Surrogate-model predictions

formula & theory & remark & work of separation per unit area [J m⁻²] \\
\hline
zirconium(0001) [P63/mmc]/silica(100) [P41212] interface & surrogate r2SCAN+rVV10 & this method failed a lab check: work of separation & 3 \\
Fm-3m GdSb(100) on P21/c As2S3(010) & surrogate r2SCAN+rVV10 & this method failed a lab check: work of separation & 0.9 \\
ruthenium(0001) [P63/mmc]/aluminum(111) [Fm-3m] interface & surrogate r2SCAN+rVV10 & - & 4.4 \\
P-3m1 ZrTe2(0001) on P63/mmc La(0001) & surrogate r2SCAN+rVV10 & - & 1.9 \\
molybdenum ditelluride (0001) [P63/mmc]/distrontium silicide (100) [Pnma] interface & surrogate r2SCAN+rVV10 & - & 0.6 \\
HfMo2(100) [Fd-3m]/zirconium(0001) [P63/mmc] interface & surrogate r2SCAN+rVV10 & - & 4.4 \\
Nb3Au(100) [Pm-3n]/sodium fluoride (100) [Fm-3m] interface & surrogate r2SCAN+rVV10 & this method failed a lab check: work of separation & 0.8 \\
bismuth iridate (110) [Fd-3m]/YRh2(110) [Fd-3m] interface & surrogate r2SCAN+rVV10 & - & 3.2 \\
Fm-3m Co(100) on C2/c MgGeO3(110) & surrogate r2SCAN+rVV10 & this method failed a lab check: work of separation & 0.8 \\
ZrRu(110) [Pm-3m]/copper gallium sulfide (110) [I-42d] interface & surrogate r2SCAN+rVV10 & this method failed a lab check: work of separation & 2.4 \\
cadmium sulfide (10-10) [P63mc]/HgCdTe2(001) [P-4m2] [zincblende (100)] interface & surrogate r2SCAN+rVV10 & - & 0.3 \\
bismuth(01-12) [R-3m]/Mo3Al2C(110) [P4132] interface & surrogate r2SCAN+rVV10 & - & 2 \\